Rough figures, taken from calculations and perturbed at random

{"formula": "monoclinic HfO2", "sg": "P21/c", "case": "nearest-neighbour pair of In substituting for Hf and the Ta_Hf substitutional defect", "xc": "approximate HSE06", "stabilization energy of the pair in In_Hf(-1) + Ta_Hf(-1) → In_Hf–Ta_Hf(-2) [eV]": -0.21}